O6 Ra1 V2 in No. 20 | ML-r2SCAN meta-GGA | maximum longitudinal piezoelectric coefficient d_33*: 1.4 pC/N
La6CdGe2Se14 in P3 | ML-r2SCAN meta-GGA | maximum longitudinal piezoelectric coefficient d_33*: 13.0 pC/N